Neural-network predictions:

ML-r²SCAN predicts that a-Si22.3B14.3O58.4N5.1 (remark: a learned potential made the glass) has a low-frequency dielectric constant of 3.84.

ML-r²SCAN gives a-Al16.2Si14.7Sr7.7O61.4 (remark: a learned potential made the glass) a low-frequency dielectric constant of 7.32.

ML-r²SCAN gives a-B3N7 (2.215 g/cm3) (remark: a learned potential made the glass) a low-frequency dielectric constant of 6.72.

ML-r²SCAN gives a-Hf12.7Al12Si8.5Zr2.1O64.7 (remark: a learned potential made the glass) a low-frequency dielectric constant of 11.2.

ML-r²SCAN gives a-Al22.6Si10.4Ti4.1O62.9 (remark: a learned potential made the glass) a low-frequency dielectric constant of 7.9.

ML-r²SCAN gives amorphous La61Si23Nb16 oxide (remark: a learned potential made the glass) a low-frequency dielectric constant of 19.7.

ML-r²SCAN predicts that amorphous Al59Mg22Zr12Si7 oxide (remark: a learned potential made the glass) has a low-frequency dielectric constant of 10.0.

ML-r²SCAN predicts that a-Zr17.7Ta7.2Nb6.2O68.9 (remark: a learned potential made the glass) has a low-frequency dielectric constant of 22.5.

ML-r²SCAN gives amorphous Zn89Zr11 oxide (remark: a learned potential made the glass) a low-frequency dielectric constant of 14.1.

ML-r²SCAN gives a-Zr12.9Ta11.3Hf7.2O68.6 (remark: a learned potential made the glass) a low-frequency dielectric constant of 20.8.

ML-r²SCAN predicts that a-Si25.5Al10Y3.1O43N18.4 (remark: a learned potential made the glass) has a low-frequency dielectric constant of 7.48.

ML-r²SCAN gives a-Si23.4Li8.7Zr5.6O62.3 (remark: a learned potential made the glass) a low-frequency dielectric constant of 6.63.

ML-r²SCAN gives amorphous Ga/W-doped In2O3 (6 cation % Ga and 4 cation % W) (remark: a learned potential made the glass) a low-frequency dielectric constant of 16.6.

ML-r²SCAN predicts that amorphous Al48Ta42K10 oxide (remark: a learned potential made the glass) has a low-frequency dielectric constant of 11.4.

ML-r²SCAN gives a-Hf16.5Si11.4Al6.5O65.6 (remark: a learned potential made the glass) a low-frequency dielectric constant of 10.7.

ML-r²SCAN predicts that a-Si24Hf9.6Zr3.3O41.6N21.5 (remark: a learned potential made the glass) has a low-frequency dielectric constant of 10.2.

ML-r²SCAN predicts that amorphous Ti63Ta37 oxide (remark: a learned potential made the glass) has a low-frequency dielectric constant of 25.6.

ML-r²SCAN gives a-Zn21.4Ga18.7Sn3.5O56.4 (remark: a learned potential made the glass) a low-frequency dielectric constant of 12.5.

ML-r²SCAN gives amorphous Hf/Al-doped SrO (11 cation % Hf and 9 cation % Al) (remark: a learned potential made the glass) a low-frequency dielectric constant of 13.8.

ML-r²SCAN gives amorphous La85Mg15 oxide (remark: a learned potential made the glass) a low-frequency dielectric constant of 25.6.

ML-r²SCAN predicts that amorphous scandium-gallium-tellurium-selenium (24 at.% Sc, 6 at.% Ga, 45 at.% Te and 25 at.% Se) (remark: a learned potential made the glass) has a low-frequency dielectric constant of 22.0.

ML-r²SCAN predicts that a-Si16.2Ca15.8Nb3P2.6O62.3 (remark: a learned potential made the glass) has a low-frequency dielectric constant of 8.8.

ML-r²SCAN predicts that amorphous Zn55Ge27Fe18 oxide (remark: a learned potential made the glass) has a low-frequency dielectric constant of 11.7.

ML-r²SCAN predicts that a-Al23.1Hf13.2Si5O34N24.7 (remark: a learned potential made the glass) has a low-frequency dielectric constant of 13.3.